# Estimates from a network trained on simulations (not simulated directly)

With ML-r2SCAN with HSE06 band edges, we obtain for Si at the Sb position in Sb2O3 (diantimony trioxide) [Ia-3] (defect formation energy minimized over growth conditions) (remark: further charges may be stable) a formation energy at the VBM for charge state +2 of 1.0 eV.